Estimates, from a fitted model

Columns: ML-estimated volume per atom [Å³]; ML-estimated Youngs modulus [gigapascals]; ML-estimated thermal conductivity κ [W/m·K]
HoP3: 19.20 110 3.52
CsH2F6Cl3O: 17.46 12 0.62
SrCaAlF7 [No. 13]: 13.20 90 2.00
Nd2FeGaO6: 11.74 210 4.22
HfMgCr3O12: 14.93 70 2.98
H3C6Se2O: 13.78 14 3.14
Sr2CaP4H6O16: 11.03 73 1.37
B2BaO6Sn [No. 148]: 12.65 110 4.88
LaCl (lanthanum monochloride): 26.8 62 24.4
EuAg2Ge2 [No. 139]: 20.8 90 24.6
In0.698Pd0.892Au0.246Na0.164: 17.87 90 32.1
Na1.6Ag0.4MoO4: 14.26 53 1.36
Mg2KHP2O8: 11.65 100 2.07
EuMgF4: 13.65 90 2.86
Hf0.1Ti1.9In3Br9: 30.6 20 0.51
KCdPO4: 14.16 68 2.08
Dy3Ta4In3Se6O31: 14.16 100 1.63
Mg6O5: 9.70 280 34.1
Si2O3N2 [Pnma]: 14.01 90 10.5
CrTeH8C3NO5: 10.83 26 1.48
H12RuSeRe4Cl2O2: 11.81 41 1.84
KRbMgSe7As2 [Pna21]: 29.2 24 0.68
C6H11SGe: 10.55 9 2.13
Ca2MgMoO5.4S0.6: 13.52 120 2.44